Output of a DFT surrogate for real and hypothetical materials:

According to ML-r2SCAN, Li3Cu5As3PS12 [P1] has a high-frequency dielectric constant ε_∞ (r2SCAN) of 7.36.